## amorphous Si–Ca–O–N (39.1 at.% Si, 2.5 at.% Ca, 14 at.% O and 44.4 at.% N)
ML-r2SCAN with HSE06's shift results
remark: a learned potential made the glass; this method failed a lab check
estimated Tauc gap: 4.8 eV

## amorphous SiSe (atomic ratio Si:Se = 51:49)
ML-r2SCAN with HSE06's shift results
remark: a learned potential made the glass; this method failed a lab check
estimated Tauc gap: 1.9 eV